A fitted model's guesses for materials that may not exist:

CsZn5Cl11 [I-43m, #217] by ML-r²SCAN + SOC → spin-splitting coefficient α$_{CB}$ 0.014 eV Å
MgCdS2 [Cm] by ML-r²SCAN + SOC → spin-splitting coefficient α$_{CB}$ 0.058 eV Å
BiRuBr6 [C2/m] by ML-r²SCAN + SOC → spin-splitting coefficient α$_{CB}$ 0.000 eV Å
Ba4HfAs4 [P42/nmc] by ML-r²SCAN + SOC → spin-splitting coefficient α$_{CB}$ 0.000 eV Å
Mg$_{2}$Al$_{2}$O$_{5}$ (magnesium aluminum oxide) [P$\bar{1}$, triclinic] by ML-r²SCAN + SOC → spin-splitting coefficient α$_{CB}$ 0.000 eV Å
KLi$_{2}$P (potassium lithium phosphide) [Pmmn, orthorhombic] by ML-r²SCAN + SOC → spin-splitting coefficient α$_{CB}$ 0.000 eV Å
C$_{11}$H$_{14}$BrNO$_{3}$S [P$\bar{1}$, triclinic] by ML-r²SCAN + SOC → spin-splitting coefficient α$_{CB}$ 0.000 eV Å
C$_{16}$H$_{16}$N$_{2}$O$_{3}$ [P$\bar{1}$, triclinic] by ML-r²SCAN + SOC → spin-splitting coefficient α$_{CB}$ 0.000 eV Å